Q: What does ML-r²SCAN+rVV10 give for PbAs2F8 (Cmmm)?
A: The formation energy from the elements is -2.31 eV per atom.